amorphous SiO2/HfO2 stack with an oxide layer whose cations are 75% calcium and 25% molybdenum / ML-r2SCAN meta-GGA (remark: a learned potential made the glass; this method failed a lab check; the HfO2 is largely crystalline) / ΔVt: -0.67 V
amorphous SiO2/HfO2 with an oxide layer of 75% Eu and 25% La / ML-r2SCAN meta-GGA (remark: a learned potential made the glass; this method failed a lab check; the HfO2 is largely crystalline) / ΔVt: -0.46 V
(Ca,Zr)O_x-inserted amorphous SiO2/HfO2 at a cation dose of 10.9×10¹⁴ cm⁻² (50% Ca, 50% Zr) / ML-r2SCAN meta-GGA (remark: a learned potential made the glass; this method failed a lab check; the HfO2 is largely crystalline) / ΔVt: -0.49 V
amorphous SiO2/HfO2 stack with an oxide layer whose cations are 75% vanadium and 25% dysprosium / ML-r2SCAN meta-GGA (remark: a learned potential made the glass; this method failed a lab check; the HfO2 is largely crystalline) / ΔVt: -0.21 V
amorphous SiO2/HfO2 stack with an oxide layer whose cations are 75% lanthanum and 25% strontium / ML-r2SCAN meta-GGA (remark: a learned potential made the glass; this method failed a lab check; the HfO2 is largely crystalline) / ΔVt: -0.82 V
amorphous SiO2/HfO2 stack with an oxide layer whose cations are 75% ytterbium and 25% scandium / ML-r2SCAN meta-GGA (remark: a learned potential made the glass; this method failed a lab check; the HfO2 is largely crystalline) / ΔVt: -0.22 V
amorphous SiO2/HfO2 stack with an oxide layer whose cations are 50% indium and 50% titanium / ML-r2SCAN meta-GGA (remark: a learned potential made the glass; this method failed a lab check; the HfO2 is largely crystalline) / ΔVt: -0.09 V
amorphous SiO2/HfO2 with an oxide layer of 50% Sc and 50% Tc / ML-r2SCAN meta-GGA (remark: a learned potential made the glass; this method failed a lab check; the HfO2 is largely crystalline) / ΔVt: -0.22 V